Task: estimate the ML-r2SCAN meta-GGA result for RaAl2As2 [Pmm2] (at 300 K).
Answer: lattice thermal conductivity (c) 3.26 W/(m K)

Q: What does ML-r2SCAN+rVV10 give for Y₅Ge₃Te₃P₁₀ [I4₁/acd] (T/K = 300)?
A: The lattice thermal conductivity (c) is 1.55 W/(m K).

Task: estimate the ML-r2SCAN meta-GGA result for RaIn2Si5PbO15 [Pmm2] (at 300 K).
Answer: lattice thermal conductivity (c) 1.56 W/(m K)

Task: estimate the ML-r2SCAN meta-GGA result for RbTi₂(VO₄)₃ [R-3c] (T/K = 300).
Answer: lattice thermal conductivity (c) 1.36 W/(m K)

Q: What does ML-r2SCAN meta-GGA give for SrB₂TeO₆ [C2/c] (T/K = 300)?
A: The lattice thermal conductivity (c) is 4.1 W/(m K).

Q: What does ML-r2SCAN meta-GGA give for NaHoTe₂ [R-3m] (T/K = 300)?
A: The lattice thermal conductivity (c) is 1.57 W/(m K).

Task: estimate the ML-r2SCAN meta-GGA result for Cu₂Mg(AsO₄)₂ [C2/m] (T/K = 300).
Answer: lattice thermal conductivity (c) 4.8 W/(m K)

Task: estimate the ML-r2SCAN+rVV10 result for K₄PbP₂S₈ [Ibam] (T/K = 300).
Answer: lattice thermal conductivity (c) 0.53 W/(m K)

Q: What does ML-r2SCAN meta-GGA give for Ca3Al2O6 [R-3c] (at 300 K)?
A: The lattice thermal conductivity (c) is 3.19 W/(m K).

Q: What does ML-r2SCAN meta-GGA give for calcium carbodiimide [P2₁/c] (T/K = 300)?
A: The lattice thermal conductivity (c) is 7.8 W/(m K).

Task: estimate the ML-r2SCAN+rVV10 result for Sr₃Se₂S [C2/c] (T/K = 300).
Answer: lattice thermal conductivity (c) 7.3 W/(m K)

Q: What does ML-r2SCAN+U give for Zr₂TiBiO₆ [P4₁2₁2] (T/K = 300)?
A: The lattice thermal conductivity (c) is 2.89 W/(m K).

Task: estimate the ML-r2SCAN+rVV10 result for CeP₂Se₇ [Fddd] (T/K = 300).
Answer: lattice thermal conductivity (c) 0.84 W/(m K)

Q: What does ML-r2SCAN meta-GGA give for FeGeSi [Cmce] (at 300 K)?
A: The lattice thermal conductivity (c) is 9.6 W/(m K).

Task: estimate the ML-r2SCAN meta-GGA result for ISbO3 [C2/c] (at 300 K).
Answer: lattice thermal conductivity (c) 2.24 W/(m K)

Q: What does ML-r2SCAN meta-GGA give for CaMgH₄ [Cmc2₁] (T/K = 300)?
A: The lattice thermal conductivity (c) is 4.7 W/(m K).

Task: estimate the ML-r2SCAN meta-GGA result for MgZnSi₂As₄ [I-4] (T/K = 300).
Answer: lattice thermal conductivity (c) 16.9 W/(m K)

Task: estimate the ML-r2SCAN+rVV10 result for Li2CuAsP2S6 [P-42m] (at 300 K).
Answer: lattice thermal conductivity (c) 1.29 W/(m K)

Task: estimate the ML-r2SCAN meta-GGA result for NdLa₂O₄Br [P4/mmm] (T/K = 300).
Answer: lattice thermal conductivity (c) 1.51 W/(m K)

Q: What does ML-r2SCAN meta-GGA give for cesium metaperiodate [I4₁/a] (T/K = 300)?
A: The lattice thermal conductivity (c) is 0.71 W/(m K).

Q: What does ML-r2SCAN meta-GGA give for LiTh₂ZnS₇ [Pnma] (T/K = 300)?
A: The lattice thermal conductivity (c) is 1.39 W/(m K).

Q: What does ML-r2SCAN meta-GGA give for In₇S₁₀ [P2₁/m] (T/K = 300)?
A: The lattice thermal conductivity (c) is 0.61 W/(m K).

Q: What does ML-r2SCAN meta-GGA give for strontium sulphate [Cmce] (T/K = 300)?
A: The lattice thermal conductivity (c) is 3.01 W/(m K).

Q: What does ML-r2SCAN meta-GGA give for CaYH₅ [Pna2₁] (T/K = 300)?
A: The lattice thermal conductivity (c) is 6.4 W/(m K).